Predictions of a model fitted to DFT for real and hypothetical materials (not calculations):

Formula	Theory	Remark	Unrelaxed work of separation [J/m²]
SbMg/a-ZrO₂ gate stack, with 4.5 interfacial O atoms per nm²	ML-r²SCAN	a learned potential made the glass	3.3
crystalline Ta₃NbN₄/a-HfO₂ gate stack	ML-r²SCAN	a learned potential made the glass	1.4
crystalline RhW/a-ZrO₂ gate stack	ML-r²SCAN	a learned potential made the glass	2.9
GaTi/a-HfO₂ gate stack, with 4.5 interfacial O atoms per nm²	ML-r²SCAN	a learned potential made the glass	3.4
crystalline AgPdN₂/a-HfSiO₄ gate stack, with 2 interfacial O atoms per nm²	ML-r²SCAN	a learned potential made the glass	1.4
crystalline Ga/a-HfO₂ gate stack, with 2 interfacial O atoms per nm²	ML-r²SCAN	a learned potential made the glass	1.8
TaPt on amorphous HfO2	ML-r²SCAN	a learned potential made the glass	3.1
crystalline Cu₃Ta/a-HfSiO₄ gate stack, with 7 interfacial O atoms per nm²	ML-r²SCAN	a learned potential made the glass	2.1